- Fm-3m Pt(111) on top of Pnma Ni₂Ge(001): ML-r²SCAN+rVV10 ΔΦ (Pt relative to Ni₂Ge) 1.06 eV
- Pm-3n Mo₃Ga(110) on top of R32 Ni₃Se₂(01-12): ML-r²SCAN+rVV10 ΔΦ (Mo₃Ga relative to Ni₃Se₂) -0.78 eV
- Im-3m Nb(110) on top of Im-3m Mo(110): ML-r²SCAN+rVV10 ΔΦ (Nb relative to Mo) 0.02 eV
- Im-3m Mo(100) on P-6m2 LiPd(10-10), fit 2: ML-r²SCAN+rVV10 ΔΦ (Mo relative to LiPd) -0.66 eV
- Fm-3m Ir₂P(110) on top of Fm-3m HoAs(100): ML-r²SCAN+rVV10 ΔΦ (Ir₂P relative to HoAs) 1.17 eV
- P63/mmc Ti(0001) on P6/mmm NbB2(10-11), fit 2: ML-r²SCAN+rVV10 ΔΦ (Ti relative to NbB₂) 0.32 eV
- Pm-3m YbPd(110) on top of Pm-3m TaIr₃(100): ML-r²SCAN+rVV10 ΔΦ (YbPd relative to TaIr₃) -1.76 eV
- P6₄22 TaSi₂(0001) on top of C2/m CuAl(001): ML-r²SCAN+rVV10 ΔΦ (TaSi₂ relative to CuAl) -0.08 eV
- I4/mmm WSi₂(001) on top of P4₂/n Hf₃Ge(100): ML-r²SCAN+rVV10 ΔΦ (WSi₂ relative to Hf₃Ge) 1.05 eV
- P4₂/nmc Nb₄O₅(201) on top of Pm-3m BaZn(111): ML-r²SCAN+rVV10 ΔΦ (Nb₄O₅ relative to BaZn) 0.95 eV
- Fd-3m HfMo₂(100) on top of P6/mmm TaB₂(10-11), fit 2: ML-r²SCAN+rVV10 ΔΦ (HfMo₂ relative to TaB₂) -0.65 eV
- Fm-3m PtIn₂(111) on top of I4/mmm Pt₂Si(101): ML-r²SCAN+rVV10 ΔΦ (PtIn₂ relative to Pt₂Si) -0.84 eV
- P6₃/mmc NbSe₂(0001) on top of P6₃/mmc Ti₂GaC(0001): ML-r²SCAN+rVV10 ΔΦ (NbSe₂ relative to Ti₂GaC) 1.01 eV
- Fm-3m Rh(111) on top of Fm-3m Cu(100), fit 2: ML-r²SCAN+rVV10 ΔΦ (Rh relative to Cu) 0.63 eV
- Pm-3m NiAl(110) on top of P6₃/mmc Hf(0001): ML-r²SCAN+rVV10 ΔΦ (NiAl relative to Hf) 0.30 eV
- P63/mmc Ru(10-11) on P-3m1 ZrTe2(0001): ML-r²SCAN+rVV10 ΔΦ (Ru relative to ZrTe₂) 0.05 eV
- Pm-3m MgPd(100) on top of P4/mbm Mo₃B₂(100): ML-r²SCAN+rVV10 ΔΦ (MgPd relative to Mo₃B₂) 0.16 eV
- P213 CoSi(110) on Fd-3m YRh2(100): ML-r²SCAN+rVV10 ΔΦ (CoSi relative to YRh₂) 1.03 eV
- Pnma Co₂Si(101) on top of Cmmm Ta₅B₆(010): ML-r²SCAN+rVV10 ΔΦ (Co₂Si relative to Ta₅B₆) -0.42 eV
- Fddd TiSi₂(001) on top of Cmc2₁ MoP₂(010): ML-r²SCAN+rVV10 ΔΦ (TiSi₂ relative to MoP₂) -1.32 eV
- P63/mmc Zn(0001) on Fd-3m YRh2(111): ML-r²SCAN+rVV10 ΔΦ (Zn relative to YRh₂) 0.86 eV
- R-3m MoB2(10-11) on Fm-3m Cu(111), fit 3: ML-r²SCAN+rVV10 ΔΦ (MoB₂ relative to Cu) -0.20 eV
- I4₁/amd Sn(100) on top of P6₃/mmc Ru(0001): ML-r²SCAN+rVV10 ΔΦ (Sn relative to Ru) -1.03 eV
- P6/mmm VB2(10-11) on Fm-3m Th(100): ML-r²SCAN+rVV10 ΔΦ (VB₂ relative to Th) 1.20 eV